Approximate values from a learned model for possibly hypothetical materials.

* CaP2Si (No. 15), temperature: 300: ML-r2SCAN Tr(κL)/3 of the isotopically pure material at room temperature (BTE, r2SCAN functional) 2.34 W m⁻¹ K⁻¹
* AsO4Ta (No. 29), at T = 300 K: ML-r2SCAN phonon thermal conductivity of the isotopically pure crystal 3.16 W m⁻¹ K⁻¹
* HfO6Zr2 (No. 14): ML-r2SCAN Tr(κL)/3 of the isotopically pure material at room temperature (BTE, r2SCAN functional) 7.2 W m⁻¹ K⁻¹
* AgAl2AsS2 (No. 119): ML-r2SCAN Tr(κL)/3 of the isotopically pure material at room temperature (BTE, r2SCAN functional) 2.56 W m⁻¹ K⁻¹
* Zn4SbPI2 (I-42m), temperature: 300: ML-r²SCAN+rVV10 Tr(κL)/3 of the isotopically pure material at room temperature (BTE, r2SCAN functional) 1.43 W m⁻¹ K⁻¹
* Ba2In2S4Se (No. 164): ML-r²SCAN+rVV10 Tr(κL)/3 of the isotopically pure material at room temperature (BTE, r2SCAN functional) 2.72 W m⁻¹ K⁻¹
* Br2Ca6IN3 (No. 164): ML-r2SCAN Tr(κL)/3 of the isotopically pure material at room temperature (BTE, r2SCAN functional) 4.2 W m⁻¹ K⁻¹
* Ba2CeMo2O10 (No. 2), at T = 300 K: ML-r2SCAN phonon thermal conductivity of the isotopically pure crystal 1.17 W m⁻¹ K⁻¹
* Ag2P8Sn (No. 14), temperature: 300: ML-r²SCAN+rVV10 Tr(κL)/3 of the isotopically pure material at room temperature (BTE, r2SCAN functional) 1.24 W m⁻¹ K⁻¹
* LiAlSnS4 (I-4): ML-r²SCAN+rVV10 Tr(κL)/3 of the isotopically pure material at room temperature (BTE, r2SCAN functional) 6.9 W m⁻¹ K⁻¹
* Cs2CuSe4Ta (No. 13), at T = 300 K: ML-r2SCAN phonon thermal conductivity of the isotopically pure crystal 0.47 W m⁻¹ K⁻¹
* AgAsMoS (No. 186), temperature: 300: ML-r²SCAN+rVV10 Tr(κL)/3 of the isotopically pure material at room temperature (BTE, r2SCAN functional) 7.5 W m⁻¹ K⁻¹
* CsFr2Te3Tl3 (No. 15), at T = 300 K: ML-r2SCAN phonon thermal conductivity of the isotopically pure crystal 0.259 W m⁻¹ K⁻¹
* Be4N4W (No. 156), at T = 300 K: ML-r2SCAN phonon thermal conductivity of the isotopically pure crystal 35 W m⁻¹ K⁻¹
* Hg3In2Te6 (No. 146): ML-r2SCAN Tr(κL)/3 of the isotopically pure material at room temperature (BTE, r2SCAN functional) 0.55 W m⁻¹ K⁻¹
* Co2VIO7 (Pc): ML-r2SCAN Tr(κL)/3 of the isotopically pure material at room temperature (BTE, r2SCAN functional) 2.84 W m⁻¹ K⁻¹